Estimated by a model fitted to DFT

With ML-HSE06, we obtain for vacancy-mediated Fe diffusion in C (Fd-3m) (diamond-cubic, on C's site, paired with a vacancy of C, charge -2) a hopping barrier for long-range diffusion of 7.2 eV.

Calculations on the 0 state of mobile interstitial Zr in ZnTe (zinc-blende) with surrogate r2SCAN yield a kinetic barrier to long-range diffusion of 1.26 eV.